formula & method & remark & valence-band offset (AgNbO3 minus KTa0.75Sb0.25O3) [eV] \\
\hline
junction between AgNbO3 and KTa0.75Sb0.25O3 on a (001) Sr0.5Ca0.5ZrO3 substrate & an ML model of a dielectric-dependent hybrid + SOC & this method failed a lab check & 0.9 \\